Calculated results with some random noise added

approximate HSE06 predicts that the complex formed by a Sn substitutional on Ga and an In substitutional on Ga in zinc blende GaAs (F-43m) has a binding energy E_b for E_F at midgap (positive = bound) of 0.21 eV.